Surrogate-model predictions for possibly hypothetical materials (not calculations).

1. P4/mmm TiAl(101) on R3c LiTaO3(11-20): ML-r2SCAN+rVV10 with HSE06 band edges (remark: this method failed a lab check) barrier height ΦBp 4.5 eV
2. Pm-3m HfRu(100) on P63/mmc MoTe2(0001): ML-r2SCAN+rVV10 with HSE06 band edges (remark: this method failed a lab check) barrier height ΦBp 0.8 eV
3. C2/m Nb2Se(001) on Pmc21 AlInN2(110) [wurtzite (10-10)]: ML-r2SCAN+rVV10 with HSE06 band edges (remark: this method failed a lab check) barrier height ΦBp 2.0 eV
4. I4/mmm NbPd3(001) on I41/amd HfSiO4(100): ML-r2SCAN+rVV10 with HSE06 band edges (remark: this method failed a lab check) barrier height ΦBp 4.9 eV
5. Pm-3m FeCo(110)/I-42d AgAlS2(101) interface: ML-r2SCAN+rVV10 with HSE06 band edges (remark: this method failed a lab check) barrier height ΦBp 1.9 eV
6. R-3m LiPb(01-12)/Pnma SrZrO3(101) interface: ML-r2SCAN+rVV10 with HSE06 band edges (remark: this method failed a lab check) barrier height ΦBp 4.5 eV
7. Fm-3m YSe(100)/P42/mmc PtS(101) interface: ML-r2SCAN+rVV10 with HSE06 band edges (remark: this method failed a lab check) barrier height ΦBp 0.8 eV
8. P-6m2 NbN(10-10)/R-3 In6WO12(12-3-1) interface: ML-r2SCAN+rVV10 with HSE06 band edges (remark: this method failed a lab check) barrier height ΦBp 3.4 eV
9. Pnma Ni2Si(100)/Cc Cu2SnS3(010) interface: ML-r2SCAN+rVV10 with HSE06 band edges (remark: this method failed a lab check) barrier height ΦBp 0.6 eV
10. Pm-3m YZn(100) on Pmn21 Ag3PS4(110): ML-r2SCAN+rVV10 with HSE06 band edges (remark: this method failed a lab check) barrier height ΦBp 1.4 eV
11. P42/mnm RuO2(110)/P213 RuSi(100) interface: ML-r2SCAN+rVV10 with HSE06 band edges (remark: this method failed a lab check) barrier height ΦBp 0.2 eV
12. P-3m1 Co2AlSi2(11-20) on Pbam Bi2Al4O9(100): ML-r2SCAN+rVV10 with HSE06 band edges (remark: this method failed a lab check) barrier height ΦBp 2.2 eV
13. Fm-3m TiN(100) on P-4m2 InGaSb2(100) [zincblende (110)]: ML-r2SCAN+rVV10 with HSE06 band edges (remark: this method failed a lab check) barrier height ΦBp 0.0 eV
14. Fm-3m Pt(111)/P-3m1 TiS2(0001) interface: ML-r2SCAN+rVV10 with HSE06 band edges (remark: this method failed a lab check) barrier height ΦBp 0.4 eV
15. I41/amd Sn(110) on Fm-3m Li2O(111): ML-r2SCAN+rVV10 with HSE06 band edges (remark: this method failed a lab check) barrier height ΦBp 1.7 eV
16. P-6m2 MoP(10-11)/P63/mmc CuScO2(10-10) interface: ML-r2SCAN+rVV10 with HSE06 band edges (remark: this method failed a lab check) barrier height ΦBp 1.8 eV